Surrogate-model predictions (not simulated directly)

a (0 0 1)-oriented Ir4Al3 surface (I4/mmm) was studied in ML-DFT-r2SCAN, where its surface energy equals 2.03 J/m².